Surrogate-model predictions

ML-HSE06 predicts that a Mo–N defect pair (Mo_Zn–N_Se) in zinc monoselenide (ZnSe) (remark: shallow levels aren't counted) has a charge-state transition level (0/-1) referenced to the VBM of 1.82 eV.

ML-estimated HSE06 gives N_i diffusion in cadmium(II) telluride (CdTe) (q=-1) a migration barrier of 1.04 eV.